crystal & theory & remark & formation energy [eV/atom] \\
\hline
non-crystalline Al-Sr-Si-Ta-O (cation ratio Al:Sr:Si:Ta = 29:27:23:21) & ML-r²SCAN & a learned potential made the glass & -3.14 \\
amorphous Si52Sc30Ta18 oxide & ML-r²SCAN & a learned potential made the glass & -3.12 \\
non-crystalline germanium-antimony-selenium-sulfur (17 at.% Ge, 10 at.% Sb, 60 at.% Se and 13 at.% S) & ML-r2SCAN+D3 & a learned potential made the glass & -0.13 \\
amorphous Al46Si29Mg20La5 oxide & ML-r²SCAN & a learned potential made the glass & -3.06 \\